A fitted model's guesses for materials that may not exist (not simulated directly):

orthorhombic Tb2LiSe in Cmcm by ML-r2SCAN → Drude plasma energy ħΩ_p 2.76 eV
monoclinic LaBi11Pt in C2/m by ML-r2SCAN → Drude plasma energy ħΩ_p 3.55 eV
monoclinic La9Ta3V4Ga6W2 in P21/c by ML-r2SCAN → Drude plasma energy ħΩ_p 1.49 eV
hexagonal Sr2Cu3P6 in P-62m by ML-r2SCAN → Drude plasma energy ħΩ_p 2.80 eV